Approximate values: calculated results with some random noise added.

Entry for interstitial Hf diffusion in gallium nitride GaN (charge state +2) (remark: In r2SCAN a form with the displaced host atom further from the guest, or the host further rearranged, lies up to 0.1 eV below the lowest compact form): approximate DFT-r2SCAN three-dimensional diffusion barrier (upper limit) = 2.1 eV.
Next is the orthorhombic ScAlN₂(010) [wurtzite (10-10)]/rhombohedral alumina(011̄2) heterojunction, where approximate r2SCAN+rVV10 with HSE06 band edges puts the valence band lineup (film measured from the substrate) at about 1.85 eV.
In this work, the 3D migration barrier for interstitial Hf diffusion in diamond-cubic C (charge state 0) at the approximate DFT-HSE06 level is about 3.5 eV.
For reference, the approximate DFT-HSE06 metastable (3+/4+) transition level below the conduction band for a N–Ta defect pair (N_O–Ta_Zr) in monoclinic ZrO₂ (P2₁/c) is 4.11 eV.
The approximate DFT-r2SCAN minimum energy found with respect to the nearest pair for charge +1 and defect–defect distance 4.01 Å for B on Ge's site next to S on Ge's site in diamond-cubic Ge (Fd-3m) is about -0.2 eV.
If you need the segregation energy relative to the bulk for a substitutional selenium impurity at the amorphous-Ti₀.₅₀Si₀.₅₀-on-Si contact (sample 11, atomic plane 1, Si site 3, first shell of 6 Ti and 2 Si), approximate HSE06 + SOC gives -2.37 eV.
With exchange and correlation described by approximate DFT-HSE06, the (2−/−) double acceptor level below the conduction band for Zn on Si's site next to interstitial Ni in diamond cubic Si (Fd-3m) (remark: at or just beyond a band edge in HSE06) is about 0.36 eV.
Question: For a Nb–S defect pair (Nb_Hf–S_O) in m-HfO₂ (remark: a level of Nb_Hf–S_O may be missing), what is the metastable (5+/6+) transition level below the conduction band in approximate DFT-HSE06? Answer: 6.23 eV.
As for interstitial Ga diffusion in ordered ferroelectric HfZrO₄ (charge state +3), the three-dimensional diffusion barrier (upper limit) with approximate DFT-r2SCAN comes out at 3.65 eV.
